{"formula": "CsCoC4O4", "sg": "C2/c, #15", "xc": "ML-DFT-r2SCAN", "mh [m_e]": 24.2}
{"formula": "Ba2NbP3", "sg": "Cmcm", "xc": "ML-r²SCAN+rVV10", "remark": "without LO-TO splitting", "highest optical phonon frequency at Γ [1/cm]": 421}
{"formula": "SrAs", "sg": "Immm, #71", "case": "(411)-oriented surface, from the bulk band edges", "xc": "ML-DFT-HSE06", "IP [eV]": 3.27}
{"formula": "CsRuO4(O2)Cl", "sg": "Cc", "xc": "ML-DFT-r2SCAN", "electron band mass [m_e]": 10.7}
{"formula": "NiZr2C2O", "sg": "P4/nmm, #129", "case": "(001)-oriented surface", "xc": "ML-DFT-r2SCAN", "work function φ [eV]": 4.13}
{"formula": "Na2SeO4", "sg": "P-3m1", "xc": "ML-r²SCAN+rVV10", "formation energy per atom [eV/atom]": -1.47}
{"formula": "In0.1875Ga0.8125As0.6875Sb0.3125/In0.25Ga0.75As0.6875Sb0.3125 interface on a (001) In0.5Al0.5As substrate", "xc": "ML-HSE06+SOC", "remark": "this method failed a lab check", "electron barrier from In0.1875Ga0.8125As0.6875Sb0.3125 into In0.25Ga0.75As0.6875Sb0.3125 [eV]": -0.03}
{"formula": "Nb3V2P7O30", "sg": "P2, #3", "xc": "ML-DFT-r2SCAN", "electronic contribution to the dielectric constant from r2SCAN": 3.74}
{"formula": "Ti2Fe6Si", "sg": "P2_1, #4", "case": "(011)-oriented surface", "xc": "ML-DFT-PBEsol", "work function φ [eV]": 4.16}
{"formula": "Fm-3m CeO2(110) on P21/m Ir4Si5(001)", "xc": "ML-r²SCAN+rVV10", "remark": "this method failed a lab check", "interface separation energy [J m⁻²]": 2.71}
{"formula": "Ta3Tl/a-Al2O3", "xc": "ML-DFT-r2SCAN", "remark": "a learned potential made the glass; this method failed a lab check", "effective work function [eV]": 4.02}
{"formula": "Ge(001) with a Hf2Cu overlayer", "xc": "ML-r²SCAN with HSE06 band edges", "remark": "this method failed a lab check", "electron injection barrier [eV]": 0.42}
{"formula": "amorphous Si21.4Al7.4Ta6.3O55.1N9.7", "xc": "ML-DFT-r2SCAN", "remark": "a learned potential made the glass", "E_form [eV/atom]": -2.61}
{"formula": "K2Ti6O13", "sg": "C2/m, #12", "case": "neutral titanium-site vacancy (V_Ti), Ti-rich", "xc": "ML-DFT-r2SCAN", "ΔEf [eV]": 12.91}
{"formula": "Bi2Te7Cl8", "sg": "P-1", "xc": "ML-r²SCAN+rVV10", "electron band mass [m_e]": 1.00}
{"formula": "Ac3Nb2N5S2", "sg": "I4/mmm", "case": "(112) surface", "xc": "ML-DFT-r2SCAN", "IP [eV]": 4.19}
{"formula": "Na2HAsO4", "sg": "P2_1, #4", "xc": "ML-DFT-HSE06", "high-frequency dielectric constant": 2.38}
{"formula": "KTa0.5Sb0.5O3/CaSnO3 interface on a (001) KTaO3 substrate", "xc": "an ML model of a dielectric-dependent hybrid+SOC", "remark": "this method failed a lab check", "electron barrier from KTa0.5Sb0.5O3 into CaSnO3 [eV]": -0.41}
{"formula": "C2/m NbAs2(001) on I-42d CuGaS2(110)", "xc": "ML-r²SCAN+rVV10", "remark": "this method failed a lab check", "interface separation energy [J m⁻²]": 1.79}
{"formula": "amorphous Si31Y7.7O36.8N24.5", "xc": "ML-DFT-HSE06", "remark": "a learned potential made the glass", "estimated bandgap with tail states [eV]": 4.47}
{"formula": "Bi3Co/a-SiO2", "xc": "ML-DFT-r2SCAN", "remark": "a learned potential made the glass; this method failed a lab check", "effective work function [eV]": 4.03}
{"formula": "BeLa2VO6", "sg": "P2_1/c, #14", "xc": "ML-r²SCAN+U", "remark": "without LO-TO splitting", "highest optical phonon frequency at Γ [1/cm]": 789}
{"formula": "rhombohedral RbHoSe2(11-20) covered by orthorhombic YCuS2(100), lattice match 2", "xc": "ML-r²SCAN+rVV10 with HSE06 band edges", "remark": "4f levels left out", "hole barrier from YCuS2 into RbHoSe2 [eV]": -0.25}
{"formula": "amorphous (Sn0.51Ge0.27Hf0.22)O2", "xc": "ML-r²SCAN+rVV10", "remark": "a learned potential made the glass", "Young modulus [GPa]": 114}
{"formula": "BaCaTiO4", "sg": "P-1, #2", "xc": "ML-r²SCANh", "static dielectric constant ε0": 12.4}
{"formula": "β-W", "case": "dilute Fe impurity", "xc": "ML-DFT-r2SCAN", "solution energy relative to the elemental solute [eV]": 0.68}
{"formula": "Mg2Zn2CdO5", "sg": "P4_2/nmc, #137", "xc": "ML-DFT-r2SCAN", "estimated band-gap energy [eV]": 1.24}
{"formula": "Zn3(FeO3)2", "sg": "C2/c, #15", "xc": "ML-DFT-r2SCAN", "estimated band-gap energy [eV]": 1.47}
{"formula": "In0.6875Ga0.3125As/AlP0.5625Sb0.4375 interface on a (001) InAs substrate", "xc": "ML-HSE06+SOC", "remark": "this method failed a lab check", "hole barrier from In0.6875Ga0.3125As into AlP0.5625Sb0.4375 [eV]": 0.08}
{"formula": "CuAlTi2O6", "sg": "R-3, #148", "xc": "ML-DFT-r2SCAN", "estimated band-gap energy [eV]": 1.14}
{"formula": "MgMn3GeSe2", "sg": "P-1, #2", "xc": "ML-DFT-r2SCAN", "incompressibility [GPa]": 42.3}
{"formula": "Zn2SiS4", "sg": "I-42m", "xc": "ML-DFT-r2SCAN", "electronic contribution to the dielectric constant from r2SCAN": 5.05}